According to ML-r²SCAN, BaGaBi2 [#15] has a longitudinal speed of sound of 2.71 km/s.